Crystal & Functional & Remark & Hole barrier from the first layer into the second [eV] \\
\hline
ZnS$_{0.9375}$Te$_{0.0625}$/GaP on AlSb(110) & ML-HSE06 + SOC & this method failed a lab check & -0.60 \\
Si$_{0.71875}$Ge$_{0.1875}$Sn$_{0.09375}$/Si$_{0.125}$Ge$_{0.875}$ on GaAs(001) & ML-HSE06 + SOC & this method failed a lab check & -0.30 \\
AlAs/Al$_{0.0625}$Ga$_{0.9375}$P$_{0.875}$Sb$_{0.125}$ on GaP(001) & ML-HSE06 + SOC & this method failed a lab check & -0.32 \\
In0.8125Al0.1875P/In0.25Al0.75As on GaAs(001) & ML-HSE06 + SOC & this method failed a lab check & -0.17 \\
In0.1875Ga0.8125As0.3125Sb0.6875/GaAs0.8125Sb0.1875 on InAs(110) & ML-HSE06 + SOC & this method failed a lab check & 0.10 \\
In$_{0.6875}$Al$_{0.25}$Ga$_{0.0625}$As/GaAs$_{0.6875}$Sb$_{0.3125}$ on InP(001) & ML-HSE06 + SOC & this method failed a lab check & -0.43 \\
GaAs$_{0.5}$Sb$_{0.5}$/InP$_{0.625}$Sb$_{0.375}$ on GaSb(001) & ML-HSE06 + SOC & this method failed a lab check & 0.27 \\
ZnSe/MgS$_{0.8125}$Se$_{0.1875}$ on Ge(110) & ML-HSE06 + SOC & this method failed a lab check & 1.32 \\
CdSe/Cd$_{0.5625}$Mg$_{0.4375}$Se on InAs(001) & ML-HSE06 + SOC & this method failed a lab check & 0.28 \\
GaP$_{0.375}$Sb$_{0.625}$/Zn$_{0.875}$Cd$_{0.125}$S$_{0.5}$Se$_{0.375}$Te$_{0.125}$ on GaAs(001) & ML-HSE06 + SOC & this method failed a lab check & 1.48 \\
Al0.75Ga0.25Sb/AlAs on InP(110) & ML-HSE06 + SOC & this method failed a lab check & 1.06 \\
GaAs$_{0.5}$P$_{0.5}$/Si$_{0.78125}$Ge$_{0.21875}$ on GaP$_{0.9375}$Sb$_{0.0625}$(001) & ML-HSE06 + SOC & this method failed a lab check & -0.04 \\
Al$_{0.875}$Ga$_{0.125}$As/Si$_{0.78125}$Ge$_{0.125}$Sn$_{0.09375}$ on GaAs(001) & ML-HSE06 + SOC & this method failed a lab check & -0.61 \\
GaAs$_{0.8125}$Sb$_{0.1875}$/CdSe on GaSb(110) & ML-HSE06 + SOC & this method failed a lab check & 1.17 \\
In0.6875Al0.3125As/In0.3125Al0.5625Ga0.125As0.4375Sb0.5625 on InAs(001) & ML-HSE06 + SOC & this method failed a lab check & -0.24 \\
MgS0.8125Se0.0625Te0.125/AlAs0.125P0.875 on GaP(001) & ML-HSE06 + SOC & this method failed a lab check & -0.52 \\
AlAs$_{0.625}$Sb$_{0.375}$/In$_{0.125}$Al$_{0.125}$Ga$_{0.75}$As$_{0.9375}$Sb$_{0.0625}$ on GaSb(001) & ML-HSE06 + SOC & this method failed a lab check & -0.27 \\
In$_{0.375}$Al$_{0.375}$Ga$_{0.25}$As$_{0.8125}$P$_{0.1875}$/AlAs on In$_{0.25}$Ga$_{0.75}$As(001) & ML-HSE06 + SOC & this method failed a lab check & 0.25 \\
In0.0625Al0.3125Ga0.625N/AlN on GaN(10−10) & ML-HSE06 + SOC & this method failed a lab check & 0.48 \\
In$_{0.5}$Ga$_{0.5}$As$_{0.5625}$P$_{0.4375}$/In$_{0.6875}$Al$_{0.125}$Ga$_{0.1875}$As on GaAs(110) & ML-HSE06 + SOC & this method failed a lab check & -0.28 \\
In0.125Al0.8125Ga0.0625As/Al0.4375Ga0.5625As0.75P0.25 on InP(001) & ML-HSE06 + SOC & this method failed a lab check & -0.22 \\
Al$_{0.4375}$Ga$_{0.5625}$Sb/Cd$_{0.5}$Mg$_{0.5}$S$_{0.3125}$Se$_{0.3125}$Te$_{0.375}$ on GaSb(110) & ML-HSE06 + SOC & this method failed a lab check & 1.44 \\
In$_{0.9375}$Al$_{0.0625}$As/In$_{0.1875}$Al$_{0.8125}$As$_{0.5625}$Sb$_{0.4375}$ on InP(110) & ML-HSE06 + SOC & this method failed a lab check & 0.06 \\
In$_{0.3125}$Al$_{0.6875}$As$_{0.125}$P$_{0.875}$/In$_{0.25}$Ga$_{0.75}$As$_{0.0625}$P$_{0.9375}$ on GaAs(001) & ML-HSE06 + SOC & this method failed a lab check & -0.37 \\